* Au$_2$SrO$_4$ (I4$_1$/a), neutral vacant O site, O-rich growth conditions: ML-DFT-r2SCAN ΔE$_f$ 2.45 eV
* Ag$_2$Mn$_3$F$_8$ (Cmmm): ML-r²SCAN+U shear modulus G 16.8 GPa
* Hf (hafnium) (P6$_3$/mmc), single phosphorus impurity atom: ML-DFT-r2SCAN enthalpy of dissolution of the solute from its elemental form -0.81 eV
* As$_2$Te$_3$(100) with a ZrS(001) overlayer: ML-r²SCAN+rVV10 with HSE06 band edges (remark: this method failed a lab check) n-type Schottky barrier 0.03 eV